Learned estimates of DFT results for real and hypothetical materials.

When W(111)/single-layer SnO is calculated with ML-r2SCAN+rVV10 with HSE06 band edges (remark: this method failed a lab check), the electron Schottky barrier is 1.9 eV. We ran ML-r2SCAN on the (101̄4) face of Ca₄Ag₂ZnGa in R3̄m, #166 and found that its surface formation energy is 0.7 J/m2.